formula & functional & remark & Vth change [V] \\
\hline
amorphous SiO2/HfO2 with an oxide layer of 75% In and 25% Ga & ML-r2SCAN & a learned potential made the glass; this method failed a lab check; the HfO2 is largely crystalline & -0.109 \\
amorphous SiO2/HfO2 with a mixed-oxide dipole layer (75% Rb, 25% Sr) & ML-r2SCAN & a learned potential made the glass; this method failed a lab check; the HfO2 is largely crystalline & -2.014 \\